Surrogate-model predictions

| Formula | Method | Remark | Result |
|---|---|---|---|
| Mo₂C(101) (Pbcn) deposited on Ga(111) (Cmce) | ML-estimated r2SCAN+rVV10 | - | work of interfacial separation 3.33 J/m² |
| Pt(001) on CaCO3(10−14) (calcite structure) | ML-estimated r2SCAN+rVV10 | this method failed a lab check: a work of adhesion's change between two substrates | work of separation (WoS) 0.78 J/m² |
| NdGa₂(101̄1) (P6/mmm) deposited on Sn(100) (I4₁/amd) | ML-estimated r2SCAN+rVV10 | - | work of interfacial separation 1.63 J/m² |
| NbAs₂(101̄) (C2/m) deposited on La₂BiO₂(103) (I4/mmm) | ML-estimated r2SCAN+rVV10 | - | work of interfacial separation 1 J/m² |